Values estimated by a neural network for materials that may not exist (not first-principles results).

Rb2Ba3La6Mo2Pd3O22 in P-1 | ML-r²SCAN | static relative permittivity: 23.4
Ba₄Zr₂TiPbO₁₂ in Fm3̄m | ML-r2SCAN+U and HSE06 | static relative permittivity: 51.0